These calculated values have been blurred a little, so none is exact.

Within approximate r2SCAN, the E_rel (In site, In0.25Ga0.75As atomic layer 2, main interface site = 0) for the Sc-for-Ga or Sc-for-In substitution at the heterointerface of In0.25Ga0.75As on (001)-oriented GaAs (1.56×10¹⁴ per cm²) comes to 0.3 eV.
For the segregation energy E_seg from the bulk of sample 1 of the contact of amorphous Ti0.50Si0.50 on silicon with Si replaced by B at plane 5, site 1 (4 Si neighbours), approximate r²SCAN (VASP, relaxed) yields -0.50 eV.
For the Em (3D) for Na(i) migration in bixbyite diindium trioxide (Ia-3, cubic, +1 charge state), the approximate r2SCAN value is 1.59 eV.
System: a pair made of fluorine on the oxygen site and tungsten on the hafnium site in ordered Hf0.5Zr0.5O2 (Pc, monoclinic, an ordered alloy); functional: approximate PBE0; double donor level (2+/+) above Ev: about 3.8 eV.
Note that the approximate r2SCAN ΔE relative to the closest pair (lowest found, q = +2, d = 4.47 Å) for Si on Ga's site next to Zr on Ga's site in β-Ga2O3 (C2/m) is about 0.0 eV.
Our approximate HSE06 estimate of the E_seg (from bulk Si) for Se substituting for Ge or Si at the Si0.75Ge0.25/Si(001) heterointerface (1.69×10¹⁴ per cm²) (remark: the alloy is an ordered stand-in) is -0.09 eV.
Modelling a pair made of a germanium vacancy and a germanium vacancy in zinc-blende Si0.5Ge0.5 (an ordered alloy) (remark: v_Ge–v_Ge(0) can rearrange into a lower defect; v_Ge(0) can rearrange into a lower defect) with approximate HSE06, one finds that the binding energy Eb for neutral pair from neutral constituents (energy cost of separating the pair) is 1.6 eV.
Approximate r2SCAN | Hf(i) migration in garnet Y3Al5O12 (Ia-3d, cubic, +2 charge state) | Em (3D) | 2.45 eV
Approximate HSE06 metastable double donor level (2+/+) above Ev for a pair made of nitrogen on the oxygen site and yttrium on the zirconium site in monoclinic zirconium(IV) oxide (P21/c, monoclinic): 1.3 eV.
The entry for a Σ5(310) tungsten grain boundary with boron occupying interstitial position 1 records the approximate r²SCAN (Ansatz, on a learned potential's structure, mesh ang: 32) average segregation energy per defect as -4.60 eV.
With the approximate HSE06 + SOC functional, the VBM of GaN relative to In0.0625Al0.8125Ga0.125N for the junction between GaN and In0.0625Al0.8125Ga0.125N grown on GaN(0001) (remark: this method failed a lab check: barrier for holes) works out to about 0.29 eV.
